Estimated by a model fitted to DFT

With ML-r2SCAN+rVV10, we obtain for ZrSiO4(100) (I4_1/amd) with a Sn(101) (I4_1/amd) overlayer (remark: this method failed a lab check: work of separation) a work of separation per unit area of 0.6 J/m2.
Calculations on P6/mmm BaAg5(10-10) on P63/mmc Dy(10-10) with ML-r2SCAN+rVV10 yield a work of separation per unit area of 2.2 J/m2.
With ML-r2SCAN+rVV10, we obtain for Y5Si3(10-10) (P6_3/mcm) with a ThSe(100) (Fm-3m) overlayer a work of separation per unit area of 1.6 J/m2.
Calculations on La2O2Se(01-11) (P-3m1) with a SrN6(011) (Fddd) overlayer with ML-r2SCAN+rVV10 yield a work of separation per unit area of 0.4 J/m2.
With ML-r2SCAN+rVV10, we obtain for P4/mmm FeNi(101) on Fm-3m Rb2Te(110) (remark: this method failed a lab check: work of separation) a work of separation per unit area of 0.8 J/m2.
Calculations on MgBr2(0001) (P-3m1) with a SrAg5(0001) (P6/mmm) overlayer with ML-r2SCAN+rVV10 (remark: this method failed a lab check: work of separation) yield a work of separation per unit area of 0.3 J/m2.
Calculations on P63/mmc Mo2GaC(0001) on Pm-3m FeRh(100) with ML-r2SCAN+rVV10 yield a work of separation per unit area of 4.9 J/m2.
Calculations on Ca3SnO(110) (Pm-3m) with a Pt2Ge(10-11) (P-62m) overlayer with ML-r2SCAN+rVV10 (remark: this method failed a lab check: work of separation) yield a work of separation per unit area of 2.5 J/m2.
Calculations on Fd-3m Ge(100) on Pnma AlO2H(100) with ML-r2SCAN+rVV10 yield a work of separation per unit area of 0.5 J/m2.
Calculations on ScSi(111) (Cmcm) with a Co2FeAl(111) (Fm-3m) overlayer with ML-r2SCAN+rVV10 yield a work of separation per unit area of 3.5 J/m2.
With ML-r2SCAN+rVV10, we obtain for Ta2Se(001) (P4/nmm) with a CrO2(110) (P4_2/mnm) overlayer a work of separation per unit area of 0.9 J/m2.
With ML-r2SCAN+rVV10, we obtain for ThCl4(001) (I4_1/amd) with a Nb3Sn(100) (Pm-3n) overlayer (remark: this method failed a lab check: work of separation) a work of separation per unit area of 1 J/m2.
With ML-r2SCAN+rVV10, we obtain for Fm-3m Ar(111) on R-3m RbTbSe2(0001) a work of separation per unit area of 0.1 J/m2.
With ML-r2SCAN+rVV10, we obtain for ScRh3(110) (Pm-3m) with an YZn(100) (Pm-3m) overlayer a work of separation per unit area of 4.2 J/m2.
With ML-r2SCAN+rVV10, we obtain for Ni(001) on NiSi2(111) (fluorite structure) (remark: this method has passed no lab check, and failed one on pairs that react) an interface separation energy of 4.1 J/m2.
Calculations on I4/mmm NbGa3(001) on P-4m2 Ga2AsP(112) [zincblende (110)] with ML-r2SCAN+rVV10 (remark: this method failed a lab check: work of separation) yield a work of separation per unit area of 1.7 J/m2.
With ML-r2SCAN+rVV10, we obtain for AlF3(10-14) (R-3c) with an AlInP2(100) (P-4m2) [zincblende (110)] overlayer a work of separation per unit area of 1.1 J/m2.
With ML-r2SCAN+rVV10, we obtain for BaTiO3(100) (P4mm) with a Ca4Al6O13(100) (I-43m) overlayer a work of separation per unit area of 1.5 J/m2.
Calculations on Fe2O3(10-11) (R-3c) with a Sr4As2O(001) (I4/mmm) overlayer with ML-r2SCAN+rVV10 yield a work of separation per unit area of 1.9 J/m2.
Calculations on Pm-3m HfRu(100) on Fm-3m Ag(100) with ML-r2SCAN+rVV10 yield a work of separation per unit area of 3 J/m2.
With ML-r2SCAN+rVV10, we obtain for LuRh2(111) (Fd-3m) with a HfB2(11-20) (P6/mmm) overlayer a work of separation per unit area of 4.6 J/m2.
Calculations on Tc(0001) (P6_3/mmc) with a Nb3Au(100) (Pm-3n) overlayer with ML-r2SCAN+rVV10 yield a work of separation per unit area of 4.8 J/m2.
Calculations on ZrC(100) (Fm-3m) with a PtSi(011) (Pnma) overlayer with ML-r2SCAN+rVV10 yield a work of separation per unit area of 2.6 J/m2.
Calculations on SrTiO3(100) (Pm-3m) with a SrS2(001) (I4/mcm) overlayer with ML-r2SCAN+rVV10 yield a work of separation per unit area of 0.7 J/m2.